Predictions of a model fitted to DFT for materials that may not exist (not simulated directly)

HgTiWO<sub>6</sub> [P-31c, No. 163] was studied in ML-r2SCAN meta-GGA, where its mean electron effective mass equals 1.1 electron masses. Within ML-r2SCAN meta-GGA, the (311) surface of ordered Ba<sub>0.5</sub>Sr<sub>0.5</sub>Co<sub>2</sub> [F-43m, No. 216] is found to have a surface energy of 0.5 J/m². Within ML-RPBE, the (111) surface of V<sub>4</sub>In [C2/m, No. 12] is found to have an adsorption energy of C by RPBE of 0.6 eV. Within ML-r2SCAN+rVV10, an I4/m Nb<sub>4</sub>N<sub>5</sub>(001)/P2<sub>1</sub>/c La<sub>2</sub>SiO<sub>5</sub>(10-1) junction (remark: this method failed a lab check) is found to have a work of separation of 1.2 J/m². amorphous Si70La22Al8 oxide was studied in ML-r2SCAN+rVV10 (remark: a learned potential made the glass), where its Young's modulus equals 69 GPa. the β-(In<sub>x</sub>Ga<sub>1−x</sub>)<sub>2</sub>O<sub>3</sub> (x = 0.125)/β-(Al<sub>x</sub>Ga<sub>1−x</sub>)<sub>2</sub>O<sub>3</sub> (x = 0.375) heterojunction, strained to β-Al<sub>1.5</sub>In<sub>0.5</sub>O<sub>3</sub> (001) was studied in an ML model of a dielectric-dependent hybrid + SOC (remark: this method failed a lab check), where its hole barrier from the first layer into the second equals 0.0 eV. Within ML-DFT (PBEsol), NbCr<sub>4</sub>Ga [F-43m, No. 216] is found to have a resistivity at 300 K of 27 μΩ cm. a P-3m1 Sm<sub>2</sub>O<sub>2</sub>S(0001)/I4/mmm OsAl<sub>2</sub>(001) junction was studied in ML-r2SCAN+rVV10 (remark: this method failed a lab check), where its work of separation equals 1.7 J/m². CsBaIr<sub>4</sub>As<sub>4</sub> [P4/mmm, No. 123] was studied in ML-r2SCAN meta-GGA, where its shear modulus equals 41 GPa. Within ML-r2SCAN meta-GGA, a Tc<sub>3</sub>Ag gate electrode on a-Al<sub>2</sub>O<sub>3</sub> (remark: a learned potential made the glass; this method failed a lab check) is found to have an effective work function of 4.1 eV. The (112) surface of ScGaAs<sub>2</sub> [P-4m2, No. 115] was studied in ML-RPBE, where its adsorption energy of N by RPBE equals 0.5 eV. Within ML-HSEsol, Be<sub>4</sub>GeSe<sub>5</sub> [P3m1, No. 156] is found to have a formation energy of -0.8 eV per atom. Within ML-r2SCAN+rVV10, Ni(001) on SiC(11−20) (4H structure) (remark: this method failed a lab check) is found to have a work of separation of 3.6 J/m². Within an ML model of a dielectric-dependent hybrid + SOC, the NaTaO<sub>3</sub>/KTa<sub>x</sub>Nb<sub>1−x</sub>O<sub>3</sub> (x = 0.75) heterojunction, strained to Y<sub>0.5</sub>Bi<sub>0.5</sub>Al<sub>0.25</sub>Sc<sub>0.75</sub>O<sub>3</sub> (001) (remark: this method failed a lab check) is found to have a hole barrier from the first layer into the second of -0.1 eV. Within ML-r2SCAN meta-GGA, Zr6C2N [P-31m] is found to have an estimated band gap of 0.0 eV. ordered Zn<sub>0.5</sub>Cd<sub>0.5</sub>Se<sub>0.75</sub>S<sub>0.25</sub> [I-4, No. 82] was studied in ML-B3LYP, where its static dielectric constant equals 9.